At the ML-r2SCAN level, Mg2ZrSr4 [Immm] shows a maximum Drude plasma frequency of 2.3 eV. According to ML-r2SCAN, Li3Sn6Ge6PN16 [P6_3/mmc] has an electron effective mass along c of 0.28 mₑ. According to ML-r2SCAN, Ni5Rh3 [P4/mmm] has a square root of the mean-square Fermi velocity of 4.2 ×10⁵ m/s. According to ML-r²SCAN + SOC, YAg3Cl6 [R-3c] has a k-linear conduction-band spin-splitting coefficient of 0.000 eV Å.